Machine-learning estimates for materials that may not exist

According to ML-HSE06, Ge vacancy in Mg15GeSe8S8 in Fmm2 (remark: further charges may be stable) has a (0/1-) thermodynamic transition level above the valence band edge of 0.99 eV.